crystalline VN on amorphous ZrO2 with 4.5 O/nm² between them / ML-r2SCAN (remark: a learned potential made the glass) / unrelaxed W$_{sep}$: 3.84 J m-2
amorphous Si19Se62Te19 / ML-r²SCAN+rVV10 (remark: a learned potential made the glass) / formation energy per atom (E$_{form}$): -0.19 eV/atom
magnesium aluminum titanium silicon oxide glass (Al/(Mg+Al+Ti+Si) = 0.35, Ti/(Mg+Al+Ti+Si) = 0.09, Si/(Mg+Al+Ti+Si) = 0.07) / ML-r2SCAN (remark: a learned potential made the glass) / predicted gap with tail states: 3.49 eV
magnesium titanium zinc selenide (Mg$_4$Ti$_{15}$Zn$_6$Se$_{40}$) in R-3m, #166 / ML-r2SCAN / rigidity modulus: 25.0 GPa
Mn8Nb3FeGe9Rh3 in P4/mmm, (001) surface / ML-r2SCAN / work function φ: 4.18 eV
K (110)/Y$_2$SiO$_5$ (001) (X2 oxyorthosilicate structure) / ML-r²SCAN+rVV10 with HSE06 band edges / electron injection barrier: 1.94 eV
LaHfAlSiON glass (30.5 at.% La, 7.6 at.% Hf, 5.7 at.% Al, 3.8 at.% Si, 2.6 at.% O and 49.7 at.% N) / ML-r²SCAN+rVV10 (remark: a learned potential made the glass) / material density: 6.49 g cm⁻³
strontium lanthanum fluoride (SrLa$_2$F$_8$) in C2/m, #12, Sr–La exchange defect, charge: 0 / ML-r2SCAN / total energy change on exchanging the positions of two nearby atoms: 0.82 eV
barium tantalum niobium oxide (BaTaNbO$_6$) in P6$_3$, #173 / ML-r²SCANh (remark: without LO-TO splitting) / highest phonon wavenumber at q = 0 (without LO–TO splitting): 826 1/cm
crystalline Ag3HfN4 on amorphous ZrO2 with 7 O/nm² between them / ML-r2SCAN (remark: a learned potential made the glass) / unrelaxed W$_{sep}$: 3.15 J m-2
Al$_8$Ga$_8$Ag$_{16}$TeSe$_{31}$ in P1, #1 / ML-HSEsol / predicted VBM–CBM gap: 1.84 eV
hafnium zinc aluminum oxide glass (Zn/(Hf+Zn+Al) = 0.28, Al/(Hf+Zn+Al) = 0.08) / ML-r²SCAN+rVV10 (remark: a learned potential made the glass) / elastic modulus: 135 GPa
Mg5Sc5Ge6 in P63/mcm, (10-10) surface / ML-r²SCAN+rVV10 / surface formation energy: 1.34 J m-2
SrSi/Ge (111) interface / ML-r²SCAN with HSE06 band edges (remark: this method failed a lab check) / electron injection barrier: 0.59 eV
Sc6Zn4Ir3Rh9W2 in Fm-3m / ML-r2SCAN / ΔE$_f$: -0.74 eV/atom
calcium tin oxide (Ca$_3$SnO) in Pm-3m, #221, O hopping between interstitial positions, path: the easiest / ML-r²SCAN+rVV10 on a learned potential's paths / migration energy ΔE$_m$: 0.62 eV
KH$_6$C$_4$N$_3$O$_5$ in I-42d, #122 / ML-r²SCAN+rVV10 / rigidity modulus: 9.3 GPa
KBr (100)/NbC (100) interface / ML-r²SCAN+rVV10 (remark: this method failed a lab check) / W$_{sep}$: 0.42 J m-2
a-Al$_2$O$_3$/Ba$_3$Zr interface / ML-r2SCAN (remark: a learned potential made the glass; this method failed a lab check) / effective work function (EWF): 3.27 eV
BaCO$_3$ (001)/CuGaS$_2$ (103) stack / ML-r²SCAN+rVV10 with HSE06 band edges / VBO (BaCO$_3$ − CuGaS$_2$): -1.57 eV
barium tin sulfide (Ba$_2$SnS$_4$) in Pnma, #62, (001) face / ML-r²SCAN+rVV10 / ionisation energy: 4.88 eV
Ta-Nb-V compound Ta$_4$Nb$_4$V in I4/mmm, #139, (110) face / an ML model of the study of adsorption in HSE06+D4 (starting from r²SCAN's structures) / OH adsorption energy (HSE06+D4): -2.14 eV
magnesium beryllium sulfide (Mg$_{12}$BeS$_{13}$) in R3, #146, (20-25) face / ML-r²SCAN+rVV10 / ionisation energy: 6.28 eV
Hf$_2$LiSr$_9$AsP$_8$ in P-1, #2 / ML-r²SCAN+rVV10 / bulk modulus: 45.0 GPa
SiLaYON glass (25.9 at.% Si, 8.1 at.% La, 4.6 at.% Y, 41.7 at.% O and 19.6 at.% N) / ML-r²SCAN with HSE06's shift (remark: a learned potential made the glass; this method failed a lab check) / predicted optical band gap E$_g$ from the Tauc plot: 4.83 eV
lanthanum scandium bismuth telluride (La$_9$Sc$_2$BiTe$_{18}$) in I-43m, #217 / ML-r²SCAN+rVV10 / bulk modulus: 50.1 GPa
BiCa$_4$Sn$_{12}$As$_3$O$_{10}$ (11-20) in R3m, #160 / ML-r²SCAN+rVV10 / surface formation energy: 0.70 J m-2
La-Ga-O glass (cation ratio La:Ga = 55:45) / ML-r²SCAN+rVV10 (remark: a learned potential made the glass) / elastic modulus: 83 GPa
HgC$_4$N$_2$H$_4$Cl$_2$ in Imma, #74 / ML-HSE06 / predicted VBM–CBM gap: 3.30 eV
lithium cerium sulfide (Li$_2$CeS$_3$) in C2/c, #15 / ML-r2SCAN / hole mass: 1.60 mₑ
lanthanum scandium copper telluride (LaSc$_2$Cu$_{12}$Te$_{12}$) in C2/m, #12 / ML-HSE06 / predicted VBM–CBM gap: 0.00 eV
gadolinium iron antimonide (GdFeSb$_3$) in Pbcm, #57, (001) face / ML-r2SCAN / work function φ: 4.45 eV